At the ML-DFT (r2SCAN) level, the (C_N + N_C) defect complex in cubic Y8CN7 [Fm-3m] (charge: 0) shows a formation energy of a close antisite pair of 0.1 eV.
At the ML-r²SCAN+U level, triclinic Ce6Y3HfCu4O21 [P-1] (remark: without LO-TO splitting) shows a highest phonon wavenumber at q = 0 (without LO–TO splitting) of 661 cm-1.
At the ML-r²SCAN+rVV10 level, amorphous Ga–Te–Se–S (10 at.% Ga, 40 at.% Te, 45 at.% Se and 5 at.% S) (remark: a learned potential made the glass) shows a density of 5.0 g/cc.
According to ML-HSE06 with spin–orbit coupling, the GaSb/Al0.875Ga0.125As0.0625Sb0.9375 heterojunction on a (110) InAs substrate (remark: this method failed a lab check) has a band offset CBM(Al0.875Ga0.125As0.0625Sb0.9375) − CBM(GaSb) of 0.3 eV.
According to ML-DFT (r2SCAN), trigonal ThTi8Ga2Sn2N6 [P3m1] has an elastic shear modulus of 92 GPa.
At the ML-DFT (r2SCAN) level, a neutral vacancy on the Li sublattice (V_Li) in monoclinic Li8Hf3Mg3NpSe15 [P2/m] (Li-rich) shows an E_form of 2.5 eV.
At the ML-r²SCAN+rVV10 level, LaZn5 (10-10) on GeS (100) (remark: this method failed a lab check) shows a work of separation per unit area of 1.4 J/m2.
According to ML-DFT (r2SCAN), amorphous Al0.67Hf0.26La0.07Ox (remark: a learned potential made the glass) has a static dielectric constant ε_0 of 13.
At the ML-r²SCAN+rVV10 level, amorphous In–As–Se–S (16 at.% In, 2 at.% As, 74 at.% Se and 8 at.% S) (remark: a learned potential made the glass) shows a modulus of elasticity in tension of 19 GPa.
According to ML-r²SCAN+D3, amorphous Sb43Ga10Se47 (remark: a learned potential made the glass) has a ΔE_f of -0.2 eV per atom.
At the ML-r²SCAN with HSE06 band edges level, Mg on Y's site in Y2O3 [Ia-3] (in the growth that favours it most) (remark: further charges may be stable) shows a formation energy for E_F in the middle of the band gap of 0.8 eV.
According to ML-r²SCAN+rVV10, a neutral vacancy on the Te sublattice (V_Te) in orthorhombic ordered ZnTe0.25Se0.75 [Pmm2] (Te-rich) has an E_form of 3.2 eV.